Rough figures, taken from calculations and perturbed at random

baddeleyite (zirconia), defect pair of oxygen-site carbon and zirconium-site magnesium; approximate HSE06; transition level above valence band (0/-2) 3.76 eV
A-type lanthanum oxide, lanthanum–oxygen divacancy; approximate HSE06 (remark: the host may rearrange around v_La–v_O(+1)); transition level above valence band (+1/-1) 1.38 eV
o-hafnium oxide (Pca2$_{1}$), defect pair of oxygen-site nitrogen and an interstitial hydrogen atom; approximate HSE06; transition level above valence band (+4/+2) 0.98 eV
wurtzite beryllium oxide (P6$_{3}$mc), defect pair of a vacant beryllium site and an interstitial hydrogen atom; approximate HSE06; transition level above valence band (0/-1) 1.14 eV
cubic scandium oxide, scandium-site magnesium; approximate HSE06 (remark: the host may rearrange around Mg_Sc(+1)); transition level above valence band (+1/0) 0.12 eV
alpha-quartz silica, defect pair of silicon-site boron and oxygen-site nitrogen; approximate HSE06; transition level above valence band (-1/-2) 6.06 eV
diamond (carbon), carbon vacancy; approximate HSE06; transition level above valence band (-1/-2) 4.6 eV
h-BN (P63/mmc), O on N's site next to Si on B's site; approximate HSE06 (remark: O_N–Si_B(-2) may not be converged); transition level above valence band (0/-2) 5.09 eV
IGZO (P2/m), defect pair of zinc-site magnesium and a native oxygen interstitial, atomically ordered alloy; approximate HSE06; transition level above valence band (+2/+1) -0.01 eV
disilicon dinitride oxide (Cmc2$_{1}$), defect pair of a nitrogen-on-oxygen antisite and a vacant oxygen site; approximate HSE06; transition level above valence band (+1/0) 1.72 eV
4H-silicon carbide (P6$_{3}$mc), defect pair of carbon-site chlorine and a vacant carbon site; approximate HSE06 (remark: Cl_C–v_C(0) has rearranged away from the named sites; Cl_C–v_C(-1) has rearranged away from the named sites); transition level above valence band (0/-1) 2.64 eV
beta-silicon nitride, defect pair of silicon-site titanium and a vacant nitrogen site; approximate HSE06; transition level above valence band (-2/-3) 5.43 eV